| compound | space group | method | small-sphere absorption in water over the 700–1350 nm range [μm²/μm³] |
|---|---|---|---|
| Co6NiPt | Cmmm | ML-DFT (r2SCAN) | 3.60 |
| Sc3NiSnBi6Rh3 | Pmmm | ML-DFT (r2SCAN) | 4.53 |
| CaIr₂B₂ | No. 70 | ML-DFT (r2SCAN) | 6.37 |
| Sr₂Zn₃Ga₄Sn | No. 115 | ML-DFT (r2SCAN) | 5.87 |
| NdCrO2 | P4/mmm | ML-r2SCAN+U | 9.8 |
| Gd₂SBr₂ | No. 166 | ML-r2SCAN+rVV10 | 9.8 |
| YV₅In₇ | No. 44 | ML-DFT (r2SCAN) | 4.29 |
| Sc₆Pt₂Cu | No. 12 | ML-DFT (r2SCAN) | 5.87 |
| PrHfSi | No. 129 | ML-DFT (r2SCAN) | 6.04 |
| ZrZn5 | P321 | ML-DFT (r2SCAN) | 5.00 |
| Ti₈ZnIn₂ | No. 12 | ML-DFT (r2SCAN) | 4.28 |
| GaNi₃As₆ | No. 166 | ML-DFT (r2SCAN) | 3.80 |
| LaRhAs2 | Imm2 | ML-DFT (r2SCAN) | 4.81 |
| La₂Pd₃Ga₉ | No. 15 | ML-DFT (r2SCAN) | 3.28 |
| LaZnRh₂ | No. 123 | ML-DFT (r2SCAN) | 4.95 |
| Co₃Te₃Mo₃Rh₄ | No. 191 | ML-DFT (r2SCAN) | 3.15 |
| SrAg₆Al₂ | No. 123 | ML-DFT (r2SCAN) | 2.92 |
| CaBa₈Al₄ | No. 139 | ML-DFT (r2SCAN) | 8.08 |
| Pd₃Se | No. 82 | ML-DFT (r2SCAN) | 5.06 |
| HfCrAs | P-62m | ML-DFT (r2SCAN) | 4.39 |
| Ba₆ScZnFePt₄ | No. 139 | ML-DFT (r2SCAN) | 7.49 |
| Ni₆BTe₂Pt₅ | No. 44 | ML-DFT (r2SCAN) | 4.18 |
| NbPd₄P₂ | No. 136 | ML-DFT (r2SCAN) | 5.19 |
| Zr15ScCo6CuRh | Cm | ML-DFT (r2SCAN) | 4.03 |
| YIrFe2Ga4 | R-3m | ML-DFT (r2SCAN) | 4.99 |
| Rh2AgBe3 | Cmmm | ML-DFT (r2SCAN) | 5.51 |
| Na₂CuAl₂ | No. 166 | ML-DFT (r2SCAN) | 7.32 |
| Zr5Pd9P7 | P-3 | ML-DFT (r2SCAN) | 4.67 |
| RhAg₇Ge₂ | No. 139 | ML-DFT (r2SCAN) | 4.75 |
| Mg₄SnB₂ | No. 38 | ML-DFT (r2SCAN) | 3.67 |
| Ba₇Y₃As₁₄IrRh₇ | No. 1 | ML-DFT (r2SCAN) | 7.35 |
| VIr₂ | No. 65 | ML-DFT (r2SCAN) | 2.50 |